Rough figures, taken from calculations and perturbed at random

formula, space group, system, theory, remark, result
α-quartz germanium dioxide, -, Si–vacancy defect pair (SiGe–VO), approximate HSE06 hybrid DFT, -, "pairing energy for n-type limit, EF = Ec (positive means attraction) -1.07 eV"
monoclinic hafnium oxide, #14, Mg–N defect pair (MgHf–NO), approximate HSE06 hybrid DFT, -, pairing energy for (Mg_Hf–N_O)[2+] formed from Mg_Hf[0] + N_O[2+] (positive means attraction) 3.38 eV
α-alumina, -, C–Ga defect pair (CO–GaAl), approximate HSE06 hybrid DFT, -, charge-state transition level (-/0) referenced to the VBM 3.55 eV
bixbyite indium oxide, #206, C–Ga defect pair (CO–GaIn), approximate HSE06 hybrid DFT, C_O–Ga_In(+6) may not be converged; C_O(+6) may not be converged, pairing energy for (C_O–Ga_In)[6+] formed from C_O[6+] + Ga_In[0] (positive means attraction) 1.37 eV